Machine-learning estimates, not calculations

crystal & case & method & remark & result \\
\hline
4H-SiC & V_C-Na_i pair & surrogate HSE06 & - & energy released by the reaction v_C(+2) + Na_i(+1) → v_C–Na_i(+3) -0.33 eV \\
monoclinic HfO2 & In in place of one Hf atom beside C substituting for Hf & ML-predicted HSE06 & shallow levels aren't counted & transition level below conduction band (+1/0) 4.91 eV \\